# Neural-network predictions for possibly hypothetical materials (not first-principles results)

* junction between InGaSb (6.25% In) and InGaSb (18.75% In), strained to GaSb (001): ML-HSE06 with spin–orbit coupling (remark: this method failed a lab check) electron barrier from the first layer into the second -0.03 eV
* TaN(10-11) (P-6m2)/AlGa3N4(010) (Cm) [wurtzite (11-20)] interface: ML-r²SCAN+rVV10 with HSE06 band edges (remark: this method failed a lab check) electron barrier 1.13 eV
* magnesium zinc telluride Mg2ZnTe3 (I41/acd, no. 142), (102) surface: an ML model of the study of adsorption in HSE06 (starting from r²SCAN+rVV10's structures) adsorption energy of S by HSE06 0.30 eV
* Mo2Ru5Ga3 (Cmcm): ML-r²SCAN estimated band gap 0.00 eV
* TiSb2 on GaSb(001): ML-r²SCAN interface energy 0.92 J/m²
* amorphous P-B-Ta (14 at.% B and 10 at.% Ta, balance P): ML-r²SCAN (remark: a learned potential made the glass) density 4.67 g/cm³
* ZnCN2 (P3m1), (10-13) surface: ML-RPBE adsorption energy of CO by RPBE -0.16 eV
* film of BaGeO3(001) (P212121) on Zn2V2O7(021) (C2/m): ML-r²SCAN+rVV10 (remark: this method failed a lab check) work of separation 0.92 J/m²